Estimated by a model fitted to DFT

| compound | functional | remark | ideal work of separation [J/m²] |
|---|---|---|---|
| CsCl-type SmRh(100) deposited on orthorhombic ScSi(001) | estimated r2SCAN+rVV10 | - | 3.6 |
| hexagonal La₁₀Si₈O₃(10-10) deposited on trirutile ZnSb₂O₆(101) | estimated r2SCAN+rVV10 | this method failed a lab check: work of separation | 3.3 |
| cubic PtP₂(110) deposited on cubic BaZrO₃(110) | estimated r2SCAN+rVV10 | - | 1.4 |
| P-3m1 Ba5Nb4O15(0001) on R-3 CaSnO3(0001) | estimated r2SCAN+rVV10 | - | 1.9 |
| I4/mmm Pa(110) on Fm-3m K2PtCl6(100) | estimated r2SCAN+rVV10 | this method failed a lab check: work of separation | 1.7 |
| P42/mnm FeGa3(111) on P63mc BeO(10-10) | estimated r2SCAN+rVV10 | - | 0.8 |
| 4H SiC(0001)B deposited on hexagonal K₃Sb(0001) | estimated r2SCAN+rVV10 | - | 1.8 |
| cubic Ir(111) deposited on α-Pt₂Si(100) | estimated r2SCAN+rVV10 | - | 4 |